Surrogate-model predictions

Crystal	System	Theory	Result
α-Al2O3	nearest-neighbor pair of La on the Al site and Fe substituting for Al	ML-estimated HSE06	pair binding energy (Fe_Al(+1) + La_Al(0) → Fe_Al–La_Al(+1)) 0.58 eV
wurtzite AlN	complex of the Al vacancy and a N interstitial	ML-estimated HSE06	binding energy in the neutral charge state 4.38 eV